| Formula | Space group | Method | Remark | Result |
|---|---|---|---|---|
| CuZn (110)/1L-GaTe junction | - | ML-r2SCAN+rVV10 with HSE06 band edges | this method failed a lab check | Schottky barrier height for electrons 0.58 eV |
| tetragonal CaF2 | P42/mnm, No. 136 | ML-DFT-r2SCAN | without LO-TO splitting | highest-frequency Γ mode without LO–TO splitting 443 1/cm |
| Ba in Cu at 700 K | - | ML-DFT-r2SCAN | - | free energy of solute segregation to grain boundaries -2.29 eV |
| orthorhombic TaCeLi4RbO7 | Cmcm, No. 63 | ML-DFT-r2SCAN | - | m_h* 3.3 m_0 |
| amorphous Ge11Se41Te26S22 | - | ML-r2SCAN with HSE06's shift | a learned potential made the glass; this method failed a lab check | predicted Tauc band gap 1.11 eV |
| monoclinic InCd3Y20Sb12As4 | P2/m, No. 10 | ML-DFT-r2SCAN | - | ΔH_f -1.27 eV atom⁻¹ |
| NiV2O6 | P-1 | ML-r2SCAN+U, with HSE06's ε∞ | - | static dielectric constant ε_0 15.2 |
| tetragonal Cu3Pd2 | P4/m, No. 83 | ML-DFT-r2SCAN | - | electron-phonon resistivity at 300 K 3.01 uOhm cm |
| orthorhombic Cu2Y3(100) surface | Ama2, No. 40 | ML-DFT-r2SCAN | - | vacuum work function 3.00 eV |
| orthorhombic Ga3IrAu3 | Cmcm, No. 63 | ML-DFT-r2SCAN | - | ΔH_f -0.22 eV atom⁻¹ |
| glassy (SiO2)0.79(ZnO)0.14(TiO2)0.07 | - | ML-r2SCAN with HSE06's shift | a learned potential made the glass; this method failed a lab check | predicted Tauc band gap 4.80 eV |
| tetragonal Be4Hf3LuGe4(001) surface | P4/mmm, No. 123 | ML-DFT-r2SCAN | - | vacuum work function 2.87 eV |